These calculated values have been blurred a little, so none is exact

{"formula": "wurtzite ZnO", "case": "N substitutional on O paired with a S substitutional on O", "xc": "approximate HSE06", "remark": "N_O–S_O can rearrange into a lower defect", "(2+/3+) thermodynamic transition level above the valence band edge [eV]": 0.33}
{"formula": "monoclinic HfO2", "case": "C substitutional on O paired with a Li interstitial defect", "xc": "approximate HSE06", "remark": "the host may rearrange around C_O–Li_i(+7); C_O–Li_i(+7) may not be converged; C_O–Li_i(+5) may not be converged", "(5+/7+) thermodynamic transition level above the valence band edge [eV]": 1.41}
{"formula": "alpha-Al2O3", "sg": "R-3c", "case": "C on Al's site next to C on Al's site", "xc": "approximate HSE06", "remark": "C_Al–C_Al(-4) may not be converged", "(4-/2-) thermodynamic transition level above the valence band edge [eV]": 6.12}
{"formula": "β-Ga2O3", "sg": "C2/m", "case": "C on O's site next to Li on Ga's site", "xc": "approximate HSE06", "binding energy Eb for C_O^{4+} + Li_Ga^{2-} → (C_O–Li_Ga)^{2+} (positive if bound) [eV]": 4.97}